{"compound": "Au(110)–1L-ZrS3 interface", "method": "ML-r2SCAN+rVV10 with HSE06 band edges", "remark": "this method failed a lab check", "n-type Schottky barrier [eV]": 0.1}
{"compound": "crystalline Ir3Ta/a-Al2O3 gate stack, with 7 O/nm² at the interface", "method": "ML-DFT-r2SCAN", "remark": "a learned potential made the glass; this method failed a lab check", "effective work function [eV]": 5.8}
{"compound": "AlAs1−xSbx (x = 0.375)–ZnSe1−xTex (x = 0.125) heterointerface (substrate: InAs(001))", "method": "ML-HSE06 with spin–orbit coupling", "remark": "this method failed a lab check", "conduction band offset of ZnSe0.875Te0.125 with respect to AlAs0.625Sb0.375 [eV]": -0.4}
{"compound": "amorphous Zr46Si34Sr20 oxide", "method": "ML-r2SCAN+rVV10", "remark": "a learned potential made the glass", "Young's modulus E [GPa]": 88}
{"compound": "a-Sn-Ti-In-O (cation ratio Sn:Ti:In = 51:30:19)", "method": "ML-r2SCAN+rVV10", "remark": "a learned potential made the glass", "Young's modulus E [GPa]": 123}
{"compound": "AlAs0.625P0.375/Al0.1875Ga0.8125As on Ge(110)", "method": "ML-HSE06 with spin–orbit coupling", "remark": "this method failed a lab check", "valence band offset of AlAs0.625P0.375 with respect to Al0.1875Ga0.8125As [eV]": -0.6}
{"compound": "tetragonal RbCuBeTe2", "space_group": "I-4m2, No. 119", "method": "ML-r2SCAN+rVV10", "hole mass [m₀]": 0.6}
{"compound": "Ag(100)–1L-Bi2Te3 interface", "method": "ML-r2SCAN+rVV10 with HSE06 band edges", "remark": "this method failed a lab check", "n-type Schottky barrier [eV]": -0.8}
{"compound": "orthorhombic HgSb2(100) surface", "space_group": "Pna2_1, No. 33", "system": "from the bulk band edges", "method": "ML-DFT-HSE06", "valence band maximum below the vacuum level [eV]": 4.7}
{"compound": "Pt3Sn(111) on La-terminated X1 oxyorthosilicate-type La2SiO5(010)", "method": "ML-r2SCAN+rVV10 with HSE06 band edges", "n-type Schottky barrier [eV]": 3.1}
{"compound": "monoclinic Ag2S3", "space_group": "Cm, No. 8", "method": "ML-DFT-HSE06", "formation enthalpy [eV atom⁻¹]": 0.0}
{"compound": "cubic PaMn2In", "space_group": "Fm-3m, No. 225", "method": "ML-DFT-r2SCAN", "estimated bandgap [eV]": 0.0}
{"compound": "hexagonal YNi2Sn", "space_group": "P6_3/mmc, No. 194", "method": "ML-r2SCAN+rVV10", "formation enthalpy [eV atom⁻¹]": -0.5}
{"compound": "cubic Rh3Pt2Sb(210) surface", "space_group": "P4_132, No. 213", "method": "ML-DFT-r2SCAN", "work function [eV]": 4.8}
{"compound": "Ti6PdN4", "space_group": "P63", "method": "ML-DFT-r2SCAN", "estimated bandgap [eV]": 0.0}
{"compound": "hexagonal GaB2", "space_group": "P6/mmm, No. 191", "method": "ML-r2SCAN+rVV10", "estimated bandgap [eV]": 0.0}
{"compound": "monoclinic Ba2ZnSbP", "space_group": "P2_1/m, No. 11", "system": "at 300 kelvin", "method": "ML-r2SCAN+rVV10", "lattice contribution to thermal conductivity in the isotopically pure limit [W m-1 K-1]": 1.8}
{"compound": "Ti3Zr5", "space_group": "Pmm2", "method": "ML-DFT-r2SCAN", "plasma frequency [eV]": 3.0}
{"compound": "Y3Ge4(001) (Cmcm) on HfSiO4(100) (I4_1/amd)", "method": "ML-r2SCAN+rVV10 with HSE06 band edges", "remark": "this method failed a lab check", "n-type Schottky barrier [eV]": 1.9}
{"compound": "amorphous silicon-arsenic-selenium (11 at.% Si, 45 at.% As and 44 at.% Se)", "method": "an ML model of a learned potential", "density [g/cm3]": 3.9}
{"compound": "Ru in contact with GaN(000-1)", "method": "ML-DFT-r2SCAN", "energy per unit interface area [J/m^2]": 2.3}
{"compound": "tetragonal Pr2CuIr", "space_group": "P4/mmm, No. 123", "system": "neutral Cu vacancy, in the copper-rich limit", "method": "ML-DFT-r2SCAN", "E_f [eV]": 0.3}
{"compound": "amorphous indium-tellurium-selenium (21 at.% In, 13 at.% Te and 66 at.% Se)", "method": "ML-r2SCAN+rVV10", "remark": "a learned potential made the glass", "formation energy relative to the pure elements [eV atom⁻¹]": -0.2}
{"compound": "monoclinic Ca3Nb2S8", "space_group": "P2_1, No. 4", "method": "ML-r2SCANh", "ion-clamped dielectric constant": 6.6}
{"compound": "crystalline WAlSb2/a-Al2O3 gate stack, with 7 O/nm² at the interface", "method": "ML-DFT-r2SCAN", "remark": "a learned potential made the glass", "unrelaxed work of separation [J/m^2]": 2.1}
{"compound": "cubic Pt2VGa", "space_group": "Fm-3m, No. 225", "system": "interchange of one Pt atom and one V atom, charge: 0", "method": "ML-DFT-r2SCAN", "antisite pair formation energy (nearby sites) [eV]": 0.6}
{"compound": "AgNbO3–LaAlxSc1−xO3 (x = 0.5) heterointerface (substrate: Ba0.5Sr0.5TiO3(001))", "method": "an ML model of a dielectric-dependent hybrid with spin–orbit coupling", "remark": "this method failed a lab check", "valence band offset of AgNbO3 with respect to LaAl0.5Sc0.5O3 [eV]": 0.9}
{"compound": "orthorhombic LaNiGeSi", "space_group": "Cmcm, No. 63", "system": "(Ge_La + La_Ge) defect complex, charge: 0", "method": "ML-DFT-r2SCAN", "antisite pair formation energy (nearby sites) [eV]": 4.6}
{"compound": "amorphous Ge-doped Y2O3 (9 cation % Ge)", "method": "ML-r2SCAN+rVV10", "remark": "a learned potential made the glass", "formation energy relative to the pure elements [eV atom⁻¹]": -3.6}
{"compound": "BiVO4(11-1) (C2/c) covered by ZnO(10-10) (P6_3mc), lattice match 4", "method": "ML-r2SCAN+rVV10", "remark": "this method failed a lab check", "work of separation W_sep [J/m^2]": 1.0}
{"compound": "triclinic Sc9Al3Ag2Pb2O7", "space_group": "P1, No. 1", "method": "ML-DFT-r2SCAN", "incompressibility [GPa]": 95}
{"compound": "monoclinic Ni5Ge3Ba2", "space_group": "C2/m, No. 12", "method": "ML-DFT-r2SCAN", "formation enthalpy [eV atom⁻¹]": -0.4}